Surrogate-model predictions

ML-predicted HSE predicts that the (As_Si–Pt_C) defect complex in 4H-SiC has an Eb for As_Si[+1] + Pt_C[-2] ⇌ (As_Si–Pt_C)[-1] (> 0 is attractive) of 1.67 eV.
ML-HSE predicts that the (B_Zr–Cl_i) defect complex in m-ZrO2 (remark: shallow levels aren't counted) has an E(-1/0) - E_VBM of 2.6 eV.
estimated HSE predicts that interstitial C next to interstitial Cr in tetragonal SrTiO3 (space group I4/mcm) (remark: shallow levels aren't counted) has an E(+2/+3) - E_VBM of 2.21 eV.
ML-predicted HSE gives the (B_Hf–Si_O) defect complex in monoclinic HfO2 (space group #14) an Eb for Fermi energy at mid-gap (> 0 is attractive) of 4.33 eV.
ML-estimated HSE predicts that Ca on Si's site next to F on O's site in alpha-quartz SiO2 (space group P3221) (remark: shallow levels aren't counted) has an E(0/+1) - E_VBM of 1.38 eV.
ML-estimated HSE predicts that the (Au_Ge–N_Ge) defect complex in diamond-cubic Ge (space group #227) has an Eb for neutral defects (> 0 is attractive) of 1.42 eV.
ML-predicted HSE predicts that the (F_Se–In_Zn) defect complex in zinc-blende ZnSe (space group #216) has an Eb for F_Se[+1] + In_Zn[+1] ⇌ (F_Se–In_Zn)[+2] (> 0 is attractive) of -0.25 eV.
ML-HSE gives Br on N's site next to interstitial Cl in BN (space group F-43m) (remark: shallow levels aren't counted) an E(-1/+1) - E_VBM of 5.4 eV.
ML-predicted HSE gives the (Mn_Al–Ni_i) defect complex in 2H-AlN (remark: shallow levels aren't counted) an E(+1/+2) - E_VBM of 0.87 eV.
surrogate HSE gives the (B_Si–Y_Si) defect complex in beta-Si3N4 an Eb for neutral defects (> 0 is attractive) of 1.32 eV.
ML-estimated HSE gives the (La_Ga–S_As) defect complex in zinc-blende GaAs (space group #216) an Eb for neutral defects (> 0 is attractive) of 0.37 eV.
ML-predicted HSE predicts that the (Ti_Zn–Mn_i) defect complex in wurtzite ZnO (remark: shallow levels aren't counted) has an E(+3/+4) - E_VBM of 0.87 eV.